Surrogate-model predictions:

Calculations on BeCd<sub>3</sub>Te<sub>3</sub>S [P6<sub>4</sub>22] with ML-r2SCAN+rVV10 yield a B<sub>0</sub> of 50.7 GPa.
With ML-r2SCAN, we obtain for Zr<sub>2</sub>FePdSb<sub>2</sub> [P4<sub>2</sub>/nnm] (remark: without LO-TO splitting) a highest optical phonon frequency at Γ of 245 1/cm.
Calculations on HfZrS<sub>6</sub> [Pm] with ML-r2SCAN+rVV10 yield a CBM effective mass of 0.72 m_0.
With ML-DD-RSH-CAM, we obtain for a sulfur vacancy in AgScS<sub>2</sub> [I-42d] (remark: further charges may be stable) an acceptor level (−/0) above E<sub>v</sub> of 3.06 eV.
Calculations on Dy4Y12Al50Co9 [P4/mmm] with ML-r2SCAN yield a bare plasma frequency ω<sub>pl</sub> of 2.42 eV.
Calculations on the (111) surface of NiCu2Ag [P4/mmm] with an ML model of the study of adsorption in HSE06 (starting from r2SCAN's structures) yield a HSE06 adsorption energy of H of -0.59 eV.
With ML-r2SCAN, we obtain for LiReO<sub>4</sub> [I4<sub>1</sub>cd] a static dielectric constant ε<sub>0</sub> of 4.91.
Calculations on the trigonal MgCl<sub>2</sub>(0001)/chalcopyrite CuBS<sub>2</sub>(110) interface with ML-r2SCAN+rVV10 (remark: this method failed a lab check) yield a W<sub>sep</sub> of 0.18 J m-2.
With ML-r2SCAN, we obtain for CoAlF6 [R-3] a CBM effective mass of 20.3 m_0.
Calculations on amorphous Hf55Co45 oxynitride with 53% N with ML-r2SCAN (remark: a learned potential made the glass) yield a static relative permittivity of 22.6.
Calculations on the Cu<sub>2</sub>GeTeSe<sub>2</sub> (0 1 1) surface [Imm2] with ML-r2SCAN yield a surface energy σ of 0.34 J m-2.
Calculations on non-crystalline La–Se–S (40 at.% La, 27 at.% Se and 33 at.% S) with ML-r2SCAN with HSE06's shift (remark: a learned potential made the glass; this method failed a lab check) yield a predicted Tauc gap of 2.83 eV.
Calculations on antisite arsenic on the selenium sublattice in In<sub>8</sub>As<sub>2</sub>Se<sub>9</sub> [P3] with ML-r2SCAN with HSE06 band edges (remark: further charges may be stable) yield a donor level (0/+) above E<sub>v</sub> of 0.35 eV.
Calculations on a neutral Zr vacancy in ZrTiSbAs [P-3m1] (Zr-rich) with ML-r2SCAN yield a formation energy E<sub>f</sub> of 3.14 eV.
With ML-HSE06, we obtain for antisite sodium on the cadmium sublattice in Na<sub>3</sub>CdSbO<sub>5</sub> [P-1] (remark: further charges may be stable) an acceptor level (−/0) above E<sub>v</sub> of 0.71 eV.
With ML-r2SCAN+rVV10, we obtain for the Cd<sub>6</sub>Ga<sub>5</sub>N<sub>2</sub> (0 2 1) surface [Pmmn] a surface energy σ of 0.77 J m-2.
With ML-r2SCAN, we obtain for the Mg<sub>7</sub>Cd<sub>8</sub>SnIn<sub>16</sub>P<sub>32</sub> (1 0 1) surface [I-4] a surface energy σ of 0.73 J m-2.
Calculations on a neutral antimony vacancy in La<sub>6</sub>AgSb<sub>2</sub> [P-62m] (Sb-rich limit) with ML-r2SCAN+rVV10 yield a formation energy E<sub>f</sub> of 4.34 eV.
With ML-r2SCAN+rVV10, we obtain for the cubic ZnSe<sub>2</sub>(100)/PbFCl-type LaSF(101) interface, fit 3 (remark: this method failed a lab check) a W<sub>sep</sub> of 0.68 J m-2.
With ML-HSE06+SOC, we obtain for the junction between Al<sub>0.9375</sub>Ga<sub>0.0625</sub>As<sub>0.3125</sub>P<sub>0.6875</sub> and Si<sub>0.875</sub>Sn<sub>0.125</sub>, (001) orientation, at the in-plane lattice constant of Si (remark: this method failed a lab check) a conduction band lineup (Si<sub>0.875</sub>Sn<sub>0.125</sub> measured from Al<sub>0.9375</sub>Ga<sub>0.0625</sub>As<sub>0.3125</sub>P<sub>0.6875</sub>) of -0.07 eV.
With ML-r2SCAN, we obtain for HgSr2O3 [C2/m] (temperature: 300) an isotope-pure κ<sub>ph</sub> at T = 300 K, averaged over directions (BTE, r2SCAN) of 4.6 W/m·K.
Calculations on the CaZnOSe (10-10) surface [P6<sub>3</sub>mc] with ML-r2SCAN yield an ionisation energy of 5.33 eV.
With ML-r2SCAN on a learned potential's paths, we obtain for As migration by the interstitial mechanism in ZrAs [I41md] (path: the easiest) an activation energy for migration of 0.66 eV.
With ML-r2SCAN, we obtain for Ti<sub>3</sub>Mo<sub>4</sub>C<sub>7</sub> [R-3m] a B<sub>0</sub> of 328 GPa.